Within ML-r²SCAN+U and HSE06, orthorhombic CaZnNiTi3O9 (space group Fmm2) is found to have a static dielectric constant κ of 33. Within ML-r2SCAN, a dilute Ru solute in Ag (space group Im-3m) is found to have an enthalpy of solution from the pure element of 2.0 eV. orthorhombic BaLi2Te2(0 1 3) (space group Pnma) was studied in ML-r2SCAN, where its specific surface energy equals 0.4 J/m^2. monoclinic BiSn4PS4 (space group C2/m) was studied in ML-r2SCAN, where its formation energy per atom equals -0.3 eV atom⁻¹.